ML estimates (not calculations).

Tb₂Pt(SO₄)₂(TeO₃)₂ (P-1) by ML-HSE06 hybrid DFT (remark: 4f levels left out) -> estimated band gap 4.04 eV
amorphous Se53Mg40Ti7 oxynitride with 31% N by ML-r2SCAN meta-GGA (remark: a learned potential made the glass) -> formation energy -1.71 eV/atom
Ba₃Zn₂Ge₁₀ (R3) by ML-r2SCAN meta-GGA (remark: without LO-TO splitting) -> highest zone-center phonon frequency 247 cm⁻¹
Zr dissolved in Pt at 500 K by ML-r2SCAN meta-GGA -> free energy of segregation to grain boundaries -0.21 eV